* 1L-Bi2Se3 contacted by Pd (110): ML-r2SCAN+rVV10 unrelaxed work of separation 2.3 J/m²
* Sr2BN2Cl (Pnma): ML-r2SCAN (remark: without LO-TO splitting) top optical phonon 1788 cm-1
* TiNi on Si(110), with segregated Sb: ML-r2SCAN with HSE06 band edges (remark: this method failed a lab check) electron barrier 0.3 eV
* C14H8N2O4 (Pc), P on C's site, in the growth that favours it most: ML-r2SCAN with HSE06 band edges (remark: further charges may be stable) formation energy with Fermi level in mid gap 2.6 eV
* SrGd2NiO5 (Immm): ML-r2SCAN+U and HSE06 electronic permittivity 4.1
* Tl2SiSeS2 (P-1): ML-r2SCAN+rVV10 mean electron mass 0.6 m_e
* Tl2MgSrF6 (Pnn2): ML-HSE06 predicted band gap 5.2 eV
* Pt (100)/SiGe (110) interface: ML-r2SCAN+rVV10 with HSE06 band edges (remark: this method failed a lab check) electron barrier 0.8 eV
* amorphous B44Si35Ge21 oxide: ML-r2SCAN with HSE06's shift (remark: a learned potential made the glass; this method failed a lab check) predicted Tauc gap 6.4 eV
* Ba2CeAg5S6 (C2/m), (010) surface: ML-r2SCAN ionization energy 3.9 eV
* body-centered cubic Al, dilute Ag dopant: ML-r2SCAN heat of solution from its element 0.2 eV
* MgI2 (01-11)/ZnTe (100) stack: ML-r2SCAN+rVV10 (remark: this method failed a lab check) work of separation 0.4 J/m²
* amorphous Hf55Y38La7 oxide: ML-r2SCAN+rVV10 (remark: a learned potential made the glass) formation energy -3.8 eV/atom
* TeO3 (Cmcm): ML-r2SCAN mean electron mass 0.4 m_e
* Si (Cmcm), substitutional As dopant: ML-r2SCAN with HSE06 band edges (remark: further charges may be stable) transition level above valence band (+1/0) 1.0 eV
* β-AlIn0.5Ga0.5O3/β-AlIn0.25Ga0.75O3 on a (−201) β-AlIn0.25Ga0.75O3 substrate: an ML model of a dielectric-dependent hybrid with spin–orbit coupling (remark: this method failed a lab check) electron barrier from the first layer into the second 0.3 eV
* Zn0.875Cd0.125Se/Zn0.4375Mg0.5625S0.5625Te0.4375 on Ge(001): ML-HSE06 with spin–orbit coupling (remark: this method failed a lab check) electron barrier from the first layer into the second 0.6 eV
* Ir3Mg on amorphous SiO2: ML-r2SCAN (remark: a learned potential made the glass) unrelaxed work of separation 1.3 J/m²
* NaMg4(SbO4)3 (I-42d), (116) surface: ML-r2SCAN+rVV10 surface energy 1.7 J/m2
* Au (111) in contact with YTaO4 (010): ML-r2SCAN+rVV10 with HSE06 band edges electron barrier 1.9 eV
* Mg4HfTi3Si4O20 (P-1): ML-PBE0 static permittivity 24
* NdVGe3 (P63/mmc), (21-30) surface: ML-PBEsol work function 4.2 eV
* HgSiS3 (C2/c), Li at the Hg position: ML-HSE06 (remark: further charges may be stable) transition level above valence band (0/-1) 0.5 eV
* non-crystalline ScGeTeSe (atomic ratio Sc:Ge:Te:Se = 15:30:19:36): an ML model of a learned potential density 4.6 g/cm³
* Sr2Hf3O8 (Cmcm): ML-r2SCAN energy of formation -3.6 eV/atom
* Sr2Pb (P63/mmc), (10-12) surface: ML-RPBE adsorption energy of N by RPBE 0.1 eV
* Mg2Ge (111)/MnAs (10-11) stack: ML-r2SCAN+rVV10 (remark: this method failed a lab check) work of separation 1.4 J/m²
* Ca4H2SBr2Cl2 (Ibam): ML-HSE06 energy of formation -1.9 eV/atom
* LaAgO2(11-26) surface (R-3m), from the bulk band edges: ML-r2SCAN ionization energy 4.7 eV
* NiPb gate electrode on amorphous ZrO2: ML-r2SCAN (remark: a learned potential made the glass) unrelaxed work of separation 0.2 J/m²
* NbAs (001)/Mo2C (010) stack: ML-r2SCAN+rVV10 (remark: this method failed a lab check) work of separation 4.8 J/m²
* crystalline TiAlN2 gate electrode on amorphous HfSiO4, with 2 O/nm² at the interface: ML-r2SCAN (remark: a learned potential made the glass) unrelaxed work of separation 2.7 J/m²